Neural-network predictions

[ML-r2SCAN] Al4 Sc3 Ti1 in P4/mmm: lowest plasma frequency = 2.38 eV